Surrogate-model predictions

Q: What does ML-predicted HSE06 hybrid DFT give for Sb interstitial migration in tungsten(IV) sulfide (P63/mmc) (bulk 2H, q=+1)?
A: The migration barrier is 0.99 eV.

Q: What does ML-estimated HSE06 hybrid DFT give for a Sc–Ga defect pair (ScTi–GaO) in tetragonal strontium titanium trioxide (I4/mcm)?
A: The binding energy (positive if they attract) (Ga_O(+3) + Sc_Ti(-1) → Ga_O–Sc_Ti(+2)) is 0.24 eV.

Q: What does ML-HSE06 hybrid DFT give for a vacancy–Se defect pair (VZr–SeO) in monoclinic zirconium(IV) oxide (remark: shallow levels aren't counted)?
A: The transition level above valence band (0/-2) is 2.3 eV.

Q: What does surrogate HSE06 hybrid DFT give for Se on O's site next to interstitial K in α-quartz SiO2 (P3221)?
A: The binding energy (positive if they attract) (Se_O(+1) + K_i(+1) → Se_O–K_i(+2)) is -0.81 eV.

Task: estimate the estimated HSE06 hybrid DFT result for a Li–Ge defect pair (Li(i)–Ge(Si)) in beta-trisilicon tetranitride.
Answer: binding energy (positive if they attract) (Ge_Si(-2) + Li_i(-1) → Ge_Si–Li_i(-3)) 0.11 eV

Q: What does surrogate HSE06 hybrid DFT give for vanadium in an interstitial position next to C in an interstitial position in elemental silicon?
A: The binding energy (positive if they attract) (between neutral defects) is 2.29 eV.

Task: estimate the surrogate r2SCAN meta-GGA result for W interstitial migration in gallium monophosphide (q=+1).
Answer: migration barrier 1.28 eV

Task: estimate the surrogate r2SCAN meta-GGA result for Cr interstitial migration in carbon (Fd-3m) (diamond-cubic, q=+3).
Answer: migration barrier 2.45 eV

Q: What does ML-predicted HSE06 hybrid DFT give for As interstitial migration in lanthanum sesquioxide (P-3m1) (hexagonal, q=+1)?
A: The migration barrier is 1.05 eV.

Task: estimate the surrogate HSE06 hybrid DFT result for a Li–Fe defect pair (LiCu–FeCu) in cuprite red copper oxide (remark: shallow levels aren't counted).
Answer: transition level above valence band (+1/0) 1.29 eV

Q: What does surrogate HSE06 hybrid DFT give for a Li–C defect pair (Li(i)–C(Al)) in aluminium nitride?
A: The binding energy (positive if they attract) (between neutral defects) is 3.57 eV.

Q: What does ML-estimated HSE06 hybrid DFT give for Al on Sn's site next to Mg on Sn's site in rutile SnO2 (P42/mnm)?
A: The binding energy (positive if they attract) (Al_Sn(-1) + Mg_Sn(0) → Al_Sn–Mg_Sn(-1)) is 0.72 eV.

Task: estimate the ML-predicted HSE06 hybrid DFT result for a F–Hf defect pair (F(i)–Hf(Ca)) in α-calcium difluoride.
Answer: binding energy (positive if they attract) (Hf_Ca(+1) + F_i(-1) → Hf_Ca–F_i(0)) 0.86 eV

Task: estimate the estimated HSE06 hybrid DFT result for a Ga–Ge defect pair (Ga(i)–Ge(Ga)) in beta-gallium sesquioxide (remark: shallow levels aren't counted).
Answer: transition level above valence band (+4/+2) 3.11 eV

Task: estimate the ML-estimated HSE06 hybrid DFT result for a vanadium-on-Si substitution next to a Sb-on-C substitution in 4H-carborundum.
Answer: binding energy (positive if they attract) (Sb_C(+1) + vanadium_Si(+1) → Sb_C–vanadium_Si(+2)) 0.6 eV

Task: estimate the estimated HSE06 hybrid DFT result for a Sr–Hf defect pair (SrAl–HfAl) in aluminium arsenide.
Answer: binding energy (positive if they attract) (between neutral defects) 1.89 eV

Q: What does surrogate HSE06 hybrid DFT give for a N–Cd defect pair (NO–CdHf) in polar orthorhombic hafnium(IV) oxide (Pca21)?
A: The binding energy (positive if they attract) (Cd_Hf(0) + N_O(+5) → Cd_Hf–N_O(+5)) is 2.61 eV.

Q: What does ML-predicted HSE06 hybrid DFT give for a B–Ag defect pair (BGa–AgGa) in gallium mononitride?
A: The binding energy (positive if they attract) (Ag_Ga(-2) + B_Ga(0) → Ag_Ga–B_Ga(-2)) is 0.35 eV.

Q: What does estimated HSE06 hybrid DFT give for F on O's site next to Sr on Hf's site in HfSiO4 (I41/amd)?
A: The binding energy (positive if they attract) (F_O(+1) + Sr_Hf(+1) → F_O–Sr_Hf(+2)) is 0.37 eV.

Task: estimate the ML-predicted HSE06 hybrid DFT result for a N–Ge defect pair (NS–GeMo) in molybdenite (moly disulfide) (P63/mmc) (remark: shallow levels aren't counted).
Answer: transition level above valence band (0/-1) 0.17 eV

Task: estimate the estimated HSE06 hybrid DFT result for a H–Fe defect pair (H(i)–Fe(i)) in gallium monoarsenide.
Answer: binding energy (positive if they attract) (Fermi level at the conduction band's bottom) 0.53 eV

Task: estimate the surrogate HSE06 hybrid DFT result for a Ti–F defect pair (TiAl–FO) in theta-aluminum(III) oxide (remark: shallow levels aren't counted).
Answer: transition level above valence band (+2/+1) 2.82 eV

Task: estimate the surrogate HSE06 hybrid DFT result for Si on Sc's site next to Sn on Sc's site in cubic Sc2O3 (Ia-3) (remark: shallow levels aren't counted).
Answer: transition level above valence band (0/-2) 5.15 eV

Task: estimate the surrogate HSE06 hybrid DFT result for Hf interstitial migration in cadmium(II) telluride (q=+2).
Answer: migration barrier 1.27 eV